Approximate values: calculated results with some random noise added.

With exchange and correlation described by approximate r²SCAN, the highest saddle-point energy for solute jumps for diffusion of oxygen-site chlorine via oxygen vacancies in Sc$_{2}$O$_{3}$ (Ia$\bar{3}$, bixbyite, triply positive) is about 2.02 eV.
In the case of diffusion of yttrium-site hafnium via yttrium vacancies in Y$_{2}$O$_{3}$ (Ia$\bar{3}$, bixbyite, doubly negative), the highest saddle-point energy for solute jumps from approximate r²SCAN is about 3.81 eV.
This section concerns diffusion of silicon-site gallium via silicon vacancies in Si (singly negative, unpaired electrons: 2), whose highest saddle-point energy for solute jumps in approximate r²SCAN is 0.10 eV.
Entry for Ga migration by the vacancy mechanism in Co (P63/mmc, hcp, on Co's site, paired with a vacancy of Co): approximate r²SCAN highest saddle-point energy for solute jumps = 0.83 eV.
